# ML estimates for possibly hypothetical materials (not calculations)

1. BaPtCIn5 (Pm-3m): ML-DFT-r2SCAN absorptive part of the interband relative permittivity at 5 eV 5.78
2. FeMg₆SbY (P1̄): ML-DFT-r2SCAN absorptive part of the interband relative permittivity at 5 eV 3.81
3. LaNi₄Y₃ (Pm): ML-DFT-r2SCAN absorptive part of the interband relative permittivity at 5 eV 5.67
4. Hf₆Mg₆O (Fd3̄m): ML-DFT-r2SCAN absorptive part of the interband relative permittivity at 5 eV 5.40
5. La₃PdRh₃Zn₂ (P6̄2m): ML-DFT-r2SCAN absorptive part of the interband relative permittivity at 5 eV 7.60
6. MgRu4Si3 (P4/mmm): ML-DFT-r2SCAN absorptive part of the interband relative permittivity at 5 eV 7.29
7. Fe₃RuSi₄Sr₂ (P4/nmm): ML-DFT-r2SCAN absorptive part of the interband relative permittivity at 5 eV 7.06
8. BGe₂Rh₃Sc₃ (P2₁/m): ML-DFT-r2SCAN absorptive part of the interband relative permittivity at 5 eV 9.2